Learned estimates of DFT results for real and hypothetical materials (not calculations).

formula  space group  method  remark  result
monoclinic barium tin germanide (Ba3Sn2Ge4)  C2/m, No. 12  ML-r2SCAN  -  plasma frequency 1.77 eV
crystalline TaSiC2/a-HfO2 gate stack  -  ML-r2SCAN  a learned potential made the glass; this method failed a lab check  effective work function 4.16 eV